According to ML-r2SCAN, Co2Ga3 (C222) has a phonon-limited resistivity at 300 K of 32 μΩ cm.
According to ML-r2SCAN with HSE06 band edges, β-Ga2O3(100) covered by ScIr (remark: this method failed a lab check) has an electron barrier of 0.1 eV.
According to ML-HSE06, Ni3RhSe6 (R3) has an estimated band gap of 0.0 eV.
At the ML-r2SCAN+rVV10 with HSE06 band edges level, Fm-3m TiC(100) on F-43m AlSb(110) (remark: this method failed a lab check) shows an electron barrier of 1.0 eV.
At the ML-HSE06+D3 level, LiYMgTeO6 (P21/m) shows an estimated band gap of 5.2 eV.
According to ML-r2SCAN+rVV10, a neutral Br-site vacancy (V(Br)) in Mg2P3Br (C2/c) (Br-rich) has a defect formation energy of 3.6 eV.
According to ML-r2SCAN with HSE06 band edges, ZnTe(001) covered by NbIr3 (remark: this method failed a lab check) has an electron barrier of 1.5 eV.
According to ML-r2SCAN, glassy B25S75 (at.%) (remark: a learned potential made the glass) has a static dielectric constant of 5.0.
At the ML-r2SCAN level, Pd2HfRh (331) (Fm-3m) shows a work function of 4.4 eV.
At the ML-HSEsol level, Ag3SnTe3 (P21/c) shows a static permittivity of 18.
At the ML-r2SCAN with HSE06 band edges level, S on O's site in Y3ScO6 (Cmc21) (remark: further charges may be stable) shows a transition level above valence band (+1/0) of 1.2 eV.
At the ML-r2SCAN level, Tl2CuCdScTe4 (R3m) shows a shear modulus of 17 GPa.
According to ML-r2SCAN with HSE06 band edges, a F dopant on a S site (F(S)) in Na2S (Fm-3m) (remark: further charges may be stable) has a transition level above valence band (+1/0) of 3.0 eV.
According to ML-r2SCAN, La2RuRhB2C2 (P-4m2) has an energy of formation of -0.5 eV/atom.
According to ML-r2SCAN0, KDyO2 (P1) (remark: without LO-TO splitting) has a top optical phonon of 548 cm-1.
At the ML-r2SCAN level, SiO2 with a largely disordered Ni3Hf overlayer (remark: a learned potential made the glass) shows a unrelaxed work of separation of 2.4 J/m².